Surrogate-model predictions for known or invented materials (not calculations)

crystal, space group, system, functional, remark, result
monoclinic tin(II) fluoroborate, #12, native F interstitial (Fᵢ), ML-r2SCAN with HSE06 band edges, further charges may be stable, E(1+/0) - E_VBM 1.3 eV
monoclinic LiSbH₂Cl₈, #12, -, ML-r2SCAN+rVV10, -, electron effective mass 1.6 m0